Al4Cd3Br3Cl18 in P2/m, monoclinic by ML-r2SCAN+rVV10 -> electron effective mass 14 electron masses
Fr2SbHBr6 in Pm, monoclinic by ML-r2SCAN+rVV10 -> electron effective mass 0.7 electron masses
MgUF6 in Fm-3m, cubic by ML-r2SCAN -> electron effective mass 21 electron masses
SnNb2O7 in P-3m1 by ML-r2SCAN+U -> electron effective mass 0.9 electron masses
BeF2 in Cm, monoclinic by ML-r2SCAN+rVV10 -> electron effective mass 0.7 electron masses
NaNi2AtO6 in R3, rhombohedral by ML-r2SCAN+U -> electron effective mass 0.6 electron masses
LiV(HAsO4)2 in P2_12_12, orthorhombic by ML-r2SCAN+U -> electron effective mass 6 electron masses
Rb2In2Ag2Te5Se in I212121 by ML-r2SCAN+rVV10 -> electron effective mass 0.4 electron masses
KNbSe2 in P6_3/mmc, hexagonal by ML-r2SCAN -> electron effective mass 0.7 electron masses
AlNbMoO7 in P2_12_12, orthorhombic by ML-r2SCAN+rVV10 -> electron effective mass 1.9 electron masses
K7CaTe7O14F9 in R3m, rhombohedral by ML-r2SCAN -> electron effective mass 1.7 electron masses
In2CuSbS5 in Cmc2_1, orthorhombic by ML-r2SCAN -> electron effective mass 0.4 electron masses
Na2Y4Li4Se9 in C2/m, monoclinic by ML-r2SCAN -> electron effective mass 0.5 electron masses
Cs2NbI5Br in I4mm by ML-r2SCAN+rVV10 -> electron effective mass 1.5 electron masses
Ca3WO6 in C2/m, monoclinic by ML-r2SCAN -> electron effective mass 1.2 electron masses
C16H24N6O10 in P-1, triclinic by ML-r2SCAN+rVV10 -> electron effective mass 9 electron masses
SnMoTeO6 in Cm, monoclinic by ML-r2SCAN -> electron effective mass 2.1 electron masses
CaLaGdO4 in C2/m, monoclinic by ML-r2SCAN -> electron effective mass 1.2 electron masses
C26H32Ba2As6O12 in P-1, triclinic by ML-r2SCAN+rVV10 -> electron effective mass 4 electron masses
Mg4GeSe6 in Cc, monoclinic by ML-r2SCAN+rVV10 -> electron effective mass 0.3 electron masses
K5SrNb3H6Cl28 in P-1, triclinic by ML-r2SCAN+rVV10 -> electron effective mass 12 electron masses
Tl2BeI4 in P2_1, monoclinic by ML-r2SCAN+rVV10 -> electron effective mass 0.8 electron masses
Rb2AuI5 in I4mm, tetragonal by ML-r2SCAN+rVV10 -> electron effective mass 0.4 electron masses
ScAs3Se6 in Pmn2_1, orthorhombic by ML-r2SCAN+rVV10 -> electron effective mass 0.4 electron masses
LiAgVO4 in Imma, orthorhombic by ML-r2SCAN -> electron effective mass 4 electron masses
Mg2BeO3 in P6_1, hexagonal by ML-r2SCAN -> electron effective mass 0.5 electron masses
C10H12N2OS2 in P-1, triclinic by ML-r2SCAN+rVV10 -> electron effective mass 5 electron masses
Ba3YBAs4Se12 in P2_1, monoclinic by ML-r2SCAN+rVV10 -> electron effective mass 0.8 electron masses
C15H10Br4N2 in P-1 by ML-r2SCAN+rVV10 -> electron effective mass 6 electron masses
SnGaAgS3 in C2/m by ML-r2SCAN+rVV10 -> electron effective mass 0.4 electron masses
PO2 in Cc, monoclinic by ML-r2SCAN+U -> electron effective mass 1.7 electron masses
In3Ga2Cu2Se8Cl15 in P-1, triclinic by ML-r2SCAN+rVV10 -> electron effective mass 5 electron masses